Estimated by a model fitted to DFT

estimated r2SCAN+rVV10 run on hexagonal TaSi2(10-11)/cubic HoTl(100) finished: work of separation = 3.25 J/m2
estimated r2SCAN+rVV10 run on TiSi2(021) (Cmcm)/orthorhombic MoO3(100) (remark: this method failed a lab check: work of separation) finished: work of separation = 1.72 J/m2
estimated r2SCAN+rVV10 run on tetragonal Hf3Si2(100)/wurtzite-derived Mg2PN3(100) (remark: this method failed a lab check: work of separation) finished: work of separation = 1.8 J/m2
estimated r2SCAN+rVV10 run on tetragonal ZrH2(101)/orthorhombic SrNbO3(010) finished: work of separation = 1.92 J/m2